The numbers that follow are not calculations or measurements: all are machine-learned estimates of what the specified method would give. Some random noise has been added.

We consider the nearest-neighbour pair of F on the Si sublattice and the La_Ge substitutional defect in SiGe (F-43m), for which the ML-estimated HSE06 neutral complex binding energy is about 3.9 eV.
For the cumulative binding energy of a complex of one vacancy and one Bi and two Be on adjoining lattice sites in Ge (remark: all defects neutral), ML-estimated HSE06 yields about 3.3 eV.
In ML-estimated HSE06, the pairwise binding energy associated with the 1NN complex of substitutional Re on the Si site with the Na_i defect in SiGe (remark: all defects neutral) is 1.24 eV.
For a monovacancy with one Si and one Mg substituted in its first shell in Ge (Fd-3m), the total neutral-cluster binding energy expected from ML-estimated HSE06 is 1.71 eV.
In ML-estimated HSE06, the binding energy associated with one Cu atom in an interstitial position and one Zn atom in place of a host Si atom on neighbouring sites in SiGe (remark: all defects neutral) is 1.8 eV.
We report the ML-estimated HSE06 binding energy (separated minus paired, all defects neutral) for a defect pair in SiGe, ordered as zinc blende (the real alloy is random) with one W atom in an interstitial position next to the In_Ge substitutional defect as 1.3 eV.
For a system consisting of a single Re atom replacing Ge in the first coordination shell of a single In atom replacing Si in SiGe (F-43m), the ML-estimated HSE06 neutral binding energy (referenced to the two isolated neutral defects, positive if pairing is favoured) is about 0.1 eV.
With the ML-estimated HSE06 functional, the complex binding energy (sum of the two neutral formation energies minus that of the neutral pair) for one Cu atom in an interstitial position paired with the S-on-Si substitution at nearest-neighbour distance in Si (Fd-3m) works out to 0.4 eV.
When one Bi atom in place of a host Si atom as a nearest neighbour of a single Pt interstitial in SiGe (remark: all defects neutral) is treated with ML-estimated HSE06, the binding energy is 0.40 eV.
Here the defect binding energy (pair and separate parts all uncharged, positive means bound) for SiGe, ordered as zinc blende (the real alloy is random) with an interstitial Zr atom sitting right next to a vacancy left by a missing Si atom is given by ML-estimated HSE06 as about 3.0 eV.
The ML-estimated HSE06 functional places the pair binding energy (neutral charge states, negative if unbound) for the Nb-on-Si substitution next to one H atom in place of a host Si atom in SiGe, ordered as zinc blende (the real alloy is random) at about 2.3 eV.
The value we adopt for the ML-estimated HSE06 stepwise interstitial binding energy of Ge (Fd-3m) containing one Hf atom in an interstitial position attached to a complex of one vacancy and three Sn on adjoining lattice sites (remark: all defects neutral) is about 2.10 eV.
Within the ML-estimated HSE06 approximation, the binding energy (separated minus paired, all defects neutral) for a pair of adjacent defects in germanium comprising Ta at a site normally held by Ge and substitutional As takes the value 0.9 eV.
Evaluating the defect-pair binding energy for a pair of adjacent defects in SiGe, ordered as zinc blende (the real alloy is random) comprising one H atom in an interstitial position and an extra Al atom between lattice sites (remark: all defects neutral) with ML-estimated HSE06 gives about 1.7 eV.
